Calculated results with some random noise added

Compound, Symmetry, Case, Method, Remark, Result
4H-SiC, P63mc, P on C's site next to interstitial C, approximate HSE, P_C–C_i(0) is lower with its parts further apart, E_CBM - E(-/0) 0.29 eV
C, Fd-3m, N on C's site, approximate HSE, -, E_CBM - E(0/+) 2 eV